* GeHo12Pt6 [Im-3, No. 204]: ML-r²SCAN room-temperature resistivity 198 uOhm cm
* AlC2TaZr3 [I-42m, No. 121]: ML-r²SCAN room-temperature resistivity 39.5 uOhm cm